Surrogate-model predictions (not first-principles results)

TaPd2 on AlGaN2(0001) by ML-r²SCAN with HSE06 band edges (remark: this method failed a lab check) -> n-type Schottky barrier 1.40 eV